Estimated by a model fitted to DFT

1. Pnnm NiSb2(010) on P63/mmc Ti(0001): ML-estimated r²SCAN+rVV10 ideal work of separation 3.12 J/m²
2. tetragonal WSi$_{2}$(001) deposited on cubic PtP$_{2}$(100): ML-estimated r²SCAN+rVV10 (remark: this method failed a lab check: work of separation) ideal work of separation 2.42 J/m²
3. Fm-3m Co2MnSi(110) on Ibam Ba2ZnAs2(010): ML-estimated r²SCAN+rVV10 (remark: this method failed a lab check: work of separation) ideal work of separation 1.19 J/m²
4. orthorhombic SrHfO$_{3}$(001) deposited on cubic CsCl(110): ML-estimated r²SCAN+rVV10 ideal work of separation 0.83 J/m²
5. Cu3Au-type NbIr$_{3}$(100) deposited on hexagonal Hf(0001): ML-estimated r²SCAN+rVV10 ideal work of separation 6.58 J/m²
6. Pm-3m BaNbO3(100) on P4mm BaTiO3(110): ML-estimated r²SCAN+rVV10 (remark: this method failed a lab check: work of separation) ideal work of separation 1.91 J/m²
7. orthorhombic Ru$_{2}$Si(001) deposited on cubic YMg(100): ML-estimated r²SCAN+rVV10 ideal work of separation 3.46 J/m²
8. cubic HoTl(100) deposited on hexagonal GaN(10$\bar{1}$0): ML-estimated r²SCAN+rVV10 (remark: this method failed a lab check: work of separation) ideal work of separation 2.77 J/m²
9. rhombohedral As(0001) deposited on orthorhombic MgGeN$_{2}$(100): ML-estimated r²SCAN+rVV10 (remark: this method failed a lab check: work of separation) ideal work of separation 0.91 J/m²
10. cubic perovskite KMgH$_{3}$(110) deposited on tetragonal CuGaSe$_{2}$(101): ML-estimated r²SCAN+rVV10 ideal work of separation 0.92 J/m²
11. β-Mn-type Mo$_{3}$Al$_{2}$C(110) deposited on rhombohedral Pt$_{2}$Te$_{3}$(0001): ML-estimated r²SCAN+rVV10 ideal work of separation 1.5 J/m²
12. hexagonal Hf$_{3}$Al$_{3}$C$_{5}$(0001) deposited on simple cubic Po(100): ML-estimated r²SCAN+rVV10 ideal work of separation 2.05 J/m²